crystal & functional & remark & static k value \\
\hline
a-Te$_{0.66}$Ta$_{0.25}$W$_{0.09}$O$_x$ & ML-r²SCAN & a learned potential made the glass & 23 \\
a-SiH (atomic ratio Si:H = 76:24, density 2.056 g/cm³) & ML-r²SCAN & a learned potential made the glass & 13 \\
amorphous Ba29Si27Al22B22 oxide & ML-r²SCAN & a learned potential made the glass & 8 \\
a-ZrTiO$_x$ (Zr:Ti = 52:48) & ML-r²SCAN & a learned potential made the glass & 27 \\
amorphous As25Ge23Se52 & ML-r²SCAN & a learned potential made the glass & 11 \\
amorphous Ni79Ca21 oxynitride with 37% N & ML-r²SCAN & a learned potential made the glass & 14 \\
a-In$_{0.53}$Al$_{0.35}$Sn$_{0.12}$O$_x$ & ML-r²SCAN & a learned potential made the glass & 13 \\
a-As–Te–Se (25 at.% As, 12 at.% Te and 63 at.% Se) & ML-r²SCAN & a learned potential made the glass & 13 \\
amorphous B76Fe11Sr8Sc5 oxide & ML-r²SCAN & a learned potential made the glass & 5.9 \\
a-SiCNH (atomic ratio Si:C:N:H = 48:13:32:7, density 2.983 g/cm³) & ML-r²SCAN & a learned potential made the glass & 11 \\
amorphous Y75B25 oxide & ML-r²SCAN & a learned potential made the glass & 15 \\
amorphous B45Sb34Hf21 oxide & ML-r²SCAN & a learned potential made the glass & 10 \\
a-Si–Te–Se (50 at.% Si, 15 at.% Te and 35 at.% Se) & ML-r²SCAN & a learned potential made the glass & 9 \\
a-Sn$_{0.7}$Ga$_{0.2}$W$_{0.1}$O$_x$ & ML-r²SCAN & a learned potential made the glass & 14 \\
amorphous silicon boron oxynitride (Si$_{0.64}$B$_{0.36}$O$_{0.781}$N$_{0.693}$) & ML-r²SCAN & a learned potential made the glass & 5.2 \\
a-Hf–Se (26 at.% Hf and 74 at.% Se) & ML-r²SCAN & a learned potential made the glass & 16 \\